Learned estimates of DFT results:

ML-DFT-r2SCAN run on amorphous Ba30Zr30Al29P11 oxide (remark: a learned potential made the glass) finished: static dielectric constant = 12.8
ML-r2SCAN+rVV10 with HSE06 band edges run on NaNO₃(10-14) grown on CdCN₂(01-12) finished: band offset VBM(NaNO₃) − VBM(CdCN₂) = -2.47 eV
ML-r2SCAN+rVV10 run on amorphous Al-doped P₂O₅ (17 cation % Al) (remark: a learned potential made the glass) finished: mass density = 2.48 g/cm³
ML-HSE06 with spin–orbit coupling run on AlAs0.4375Sb0.5625/In0.6875Ga0.3125As0.1875P0.8125 on InP(001) (remark: this method failed a lab check) finished: band offset CBM(In₀.₆₈₇₅Ga₀.₃₁₂₅As₀.₁₈₇₅P₀.₈₁₂₅) − CBM(AlAs₀.₄₃₇₅Sb₀.₅₆₂₅) = -0.62 eV